{"compound": "CoSiGe2Ru2", "space_group": "Pm", "method": "ML-DFT-r2SCAN", "bulk modulus [GPa]": 200}